Estimates from a network trained on simulations for known or invented materials (not first-principles results):

orthorhombic KSn2TaSe4 [Ama2, no. 40]
functional: ML-HSE
ion-clamped dielectric constant: 8.02

rhombohedral Zn2ScSbO6 [R3, no. 146]
functional: ML-r²SCAN
electronic part of the relative permittivity at the r²SCAN level: 4.23

rhombohedral Ra16Li7TlBi8Se8 [R-3, no. 148]
functional: ML-HSE
ion-clamped dielectric constant: 7.57

cubic PrPtSb [F-43m, no. 216]
functional: ML-r²SCAN
ion-clamped dielectric constant: 18.9

trigonal SrIrTeO6 [P312, no. 149]
functional: ML-r2SCAN and HSE06
ion-clamped dielectric constant: 3.97

orthorhombic Ca5Y6Sc4S20 [Pnma, no. 62]
functional: ML-r²SCAN
electronic part of the relative permittivity at the r²SCAN level: 6.20

orthorhombic Ag2HgSiS4 [Pmm2, no. 25]
functional: ML-r²SCAN
electronic part of the relative permittivity at the r²SCAN level: 6.80

SrCaGa4O8 [Ama2]
functional: ML-HSE06, on the structure from r2SCAN
high-frequency dielectric constant (HSE06): 3.07